Machine-learning estimates, not calculations

{"formula": "hexagonal Sr (10-11) grown on cubic LaPb3 (110)", "xc": "ML-estimated r²SCAN+rVV10", "work of interfacial separation [J/m^2]": 1.52}
{"formula": "hexagonal La (0001) grown on rhombohedral ZrCl2 (0001)", "xc": "ML-estimated r²SCAN+rVV10", "remark": "this method failed a lab check: work of separation", "work of interfacial separation [J/m^2]": 0.38}
{"formula": "rhombohedral RbHoSe2 (0001) grown on hexagonal ZnS (10-10) [4H polytype]", "xc": "ML-estimated r²SCAN+rVV10", "work of interfacial separation [J/m^2]": 0.22}
{"formula": "orthorhombic TiGe2 (111) grown on cubic MgAu (110)", "xc": "ML-estimated r²SCAN+rVV10", "work of interfacial separation [J/m^2]": 1.48}